In4PtRh2Ru [No. 166] by ML-r²SCAN -> largest principal plasma frequency 4.4 eV
Ga3Ag2La2 [No. 12] by ML-r²SCAN -> largest principal plasma frequency 3.7 eV
Mg2CeSi2 [No. 123] by ML-r²SCAN -> largest principal plasma frequency 2.1 eV
Pd4Ni3RbCsO4 [No. 129] by ML-r²SCAN -> largest principal plasma frequency 2.2 eV
Pt12CuY3 [No. 123] by ML-r²SCAN -> largest principal plasma frequency 4.3 eV
Mo3V16Ti8Ta9 [No. 160] by ML-r²SCAN -> largest principal plasma frequency 2.6 eV
MoTaTi2C4 [No. 194] by ML-r²SCAN -> largest principal plasma frequency 3.7 eV
PdRhLa2 [No. 38] by ML-r²SCAN -> largest principal plasma frequency 4.8 eV
Sc4Tl2B2RhO6 [No. 12] by ML-r²SCAN -> largest principal plasma frequency 3.4 eV
Mg3Zn2RhCa2 [No. 194] by ML-r²SCAN -> largest principal plasma frequency 4.6 eV
InCu2Rh2Ti2Si [No. 115] by ML-r²SCAN -> largest principal plasma frequency 3.2 eV
Zn2Tm [No. 74] by ML-r²SCAN -> largest principal plasma frequency 5.1 eV